Within ML-HSE06, a (010) slab of Ca2Ta2O7 [Cmc2_1, orthorhombic] (from the bulk band edges) is found to have an IP of 7.72 eV. Within ML-r2SCAN+U, SrAcCrO4 [I4mm, tetragonal] is found to have an effective mass of electrons of 0.65 m_e. Ca4SnAs4 [P-43n, cubic] was studied in ML-HSE06, where its estimated VBM–CBM gap equals 1.48 eV. A (001) slab of Ti3RuPd4 [P4/mmm, tetragonal] was studied in ML-PBEsol, where its vacuum work function equals 4.43 eV. A (10-11) slab of Li2GeTeO6 [P-31c, trigonal] (from the bulk band edges) was studied in ML-HSE06, where its IP equals 8.84 eV. Within ML-r²SCAN, YNbF6 [P2_12_12, orthorhombic] (T = 300 K) is found to have an isotopically pure lattice thermal conductivity of 2.09 W/(m K). A (100) slab of LaAlGe [I4_1md, tetragonal] was studied in ML-r2SCAN+rVV10, where its vacuum work function equals 3.72 eV. Within ML-r²SCAN, a neutral Sb vacancy in K2BiSbTe4 [R-3m] (Sb-rich) is found to have a formation enthalpy of 2.31 eV. Ho5Cu2Sb [I4/mcm, tetragonal] was studied in ML-r²SCAN, where its bulk modulus equals 65 GPa. Within ML-HSE06, F on S's site in BaTeS3 [Pnma] (remark: further charges may be stable) is found to have a (0/-1) acceptor level above the valence band of 1.52 eV. Within ML-r2SCAN+rVV10 with HSE06 band edges, Ho2O2Se(0001) covered by RbPrSe2(10-11) (remark: 4f levels left out) is found to have a valence band offset (RbPrSe2 relative to Ho2O2Se) of -0.36 eV. Within ML-r2SCAN+rVV10, BaLiSbSe3 [P2_1/m, monoclinic] is found to have an effective mass of electrons of 0.36 m_e.